- strontium silicide (Sr$_{2}$Si) (No. 62), for T = 300 K: ML-DFT (r2SCAN) isotope-pure lattice thermal conductivity (LTC) 1.6 W m⁻¹ K⁻¹